# Machine-learning estimates for possibly hypothetical materials (not first-principles results)

Calculations on Mo2CaSr3O10 (space group Imm2, #44) with ML-HSE06 yield a predicted direct band gap of 3.99 eV.